About these data: all values are estimated by a machine-learned model of the named method and are neither calculated nor measured. Some random noise has been added.

Note that the ML-estimated hybrid DFT (HSE06) binding energy (positive if they attract) (between neutral defects) for Ag on Ga's site next to Ti on Ga's site in zinc-blende GaAs (F-43m) is 1.9 eV.
Note that the ML-estimated hybrid DFT (HSE06) binding energy Eb (neutral pair from neutral constituents, > 0 is attractive) for an interstitial ruthenium atom adjacent to a substitutional molybdenum impurity in germanium is 2.08 eV.
In this work, the E_bind for neutral defects (energy cost of separating the pair) for a complex of the carbon interstitial and the ruthenium interstitial in cubic Y₂O₃ at the ML-estimated hybrid DFT (HSE06) level is about 4.89 eV.
When Sr on Hf's site next to interstitial S in HfO2 (Pca21) is treated with ML-estimated hybrid DFT (HSE06), the binding energy (positive if they attract) (between neutral defects) is about 1.84 eV.
ML-estimated hybrid DFT (HSE06) interstitial-to-cluster binding energy for the defect in Ge made by adding one Ti atom in an interstitial position to a cluster of four Bi substituted next to a vacancy (remark: all defects neutral): 0.9 eV.
We report the ML-estimated hybrid DFT (HSE06) binding energy Eb (neutral defects, energy cost of separating the pair) for Be on Mo's site next to C on Mo's site in 2H-MoS2 (P63/mmc) as about 0.49 eV.
Within the ML-estimated hybrid DFT (HSE06) approximation, the pair binding energy (neutral defects, isolated defects minus complex) for interstitial aluminum next to tungsten in an interstitial position in rhombohedral AlLaO₃ takes the value 1.91 eV.
Density functional theory with ML-estimated hybrid DFT (HSE06) puts the E_bind (neutral defects, positive = bound) for Nb on In's site next to interstitial Pt in bixbyite In2O3 (Ia-3) at 1.20 eV.
